Properties predicted by machine learning for real and hypothetical materials:

compound  space group  system  functional  remark  result
P6_3mc AlN (10-10) on top of F-43m ZnS (110)  -  -  ML-r2SCAN+rVV10 with HSE06 band edges  -  valence offset (film less substrate) -0.95 eV
monoclinic Mg18Al16In4Pd3  C2/m  -  ML-r²SCAN  -  plasma frequency 4.28 eV
monoclinic Ba2PtIn2  C2/m  -  ML-r²SCAN  -  shear modulus 12.1 GPa
diamond (110) with a WIr3 overlayer  -  -  ML-r²SCAN  -  interface energy 4.63 J/m²
KAu  P63/mmc  at 300 K  ML-r2SCAN+rVV10  -  isotopically pure lattice thermal conductivity 0.89 W/(m K)
rhombohedral Sr2La3Mg5Zn10Fe6Co4  R3m  -  ML-r²SCAN  -  plasma frequency 2.20 eV
cubic In3GaAs4  P-43m  Cu incorporated on the In sublattice, growth conditions giving the lowest defect formation energy  ML-r2SCAN+rVV10 with HSE06 band edges  further charges may be stable  formation energy with Fermi level in mid gap 1.31 eV
Lu2Ni2O7  C2/m  -  ML-HSE  -  estimated band gap 2.20 eV
Pnma LaAsTe (001)/I4/mmm WSi2 (001) interface  -  -  ML-r2SCAN+rVV10  this method failed a lab check  work of separation 1.46 J/m²
cubic Zr4C3O  Pm-3m  neutral Zr vacancy, Zr-rich limit  ML-r²SCAN  -  defect formation energy 4.99 eV
I-42d ZnSnAs2 (101) on top of I-42d ZnCN2 (100)  -  -  ML-r2SCAN+rVV10 with HSE06 band edges  -  valence offset (film less substrate) 1.87 eV
1L-PtTe2 supported on In (001)  -  -  ML-r2SCAN+rVV10  -  unrelaxed work of separation 0.52 J/m²
rhombohedral Hf4NbAl4V3O24  R-3m  vanadium vacancy, growth conditions giving the lowest defect formation energy  ML-r2SCAN with HSE06 band edges  further charges may be stable  formation energy with Fermi level in mid gap 6.58 eV
rhombohedral Sc5Al5Sb8F6  R-3  -  ML-r²SCAN  -  bulk modulus 55 GPa
hexagonal Lu2AgCuO4  P-6m2  (11-23) surface  ML-r²SCAN  -  ionization energy 4.41 eV
monolayer WSi2N4 on ZrC(100)  -  -  ML-r2SCAN+rVV10 with HSE06 band edges  this method failed a lab check  electron barrier 0.73 eV